Learned estimates of DFT results for possibly hypothetical materials:

a-Sc0.54Y0.46O0.529N0.647 by ML-r2SCAN+rVV10 (remark: a learned potential made the glass) => ΔE_form -2.60 eV atom⁻¹
monolayer WSe2 in contact with TaN(110) by ML-r2SCAN+rVV10 => work of separation without relaxation 1.20 J m⁻²
Bi15Sc16SbO48 (R3) by ML-r2SCAN => E_form -2.55 eV atom⁻¹
Ir2Be2Zn (I4/mmm) by ML-r2SCAN => predicted Eg 0.00 eV
ScTi2FeSiHg3O12 (P2_12_12_1) by ML-r2SCAN+U => hole mass 6.7 mₑ
In0.875Ga0.125Sb/In0.8125Al0.1875Sb on Zn0.125Cd0.875Se(001) by ML-HSE06 + SOC (remark: this method failed a lab check) => valence band offset Ev(first layer) − Ev(second layer) 0.11 eV
a-(In2O3)0.504(SnO2)0.45(Ga2O3)0.047 by ML-r2SCAN+rVV10 (remark: a learned potential made the glass) => density 6.73 g cm⁻³
Mo2N/InAs(001) stack by ML-r2SCAN => specific interface energy γi 1.01 J m⁻²